Q: What does ML-DD-RSH-CAM give for Cl on O's site in Sb2O5 (space group C2/m) (remark: further charges may be stable)?
A: The charge-state transition level (0/+) referenced to the VBM is 3.93 eV.

Q: What does ML-r²SCAN with HSE06 band edges give for V$_{N}$ in C$_7$H$_9$CuIN (space group C2/c, No. 15) (remark: further charges may be stable)?
A: The charge-state transition level (0/+) referenced to the VBM is 0.04 eV.

Task: estimate the ML-r²SCAN with HSE06 band edges result for Zr$_{Al}$ in SrAl$_4$O$_7$ (space group C2/c, No. 15) (remark: further charges may be stable).
Answer: charge-state transition level (0/+) referenced to the VBM 4.96 eV

Q: What does ML-DFT-HSE06 give for La on Zn's site in Mg4ZnO5 (space group C2/m) (remark: further charges may be stable)?
A: The charge-state transition level (0/+) referenced to the VBM is 5.30 eV.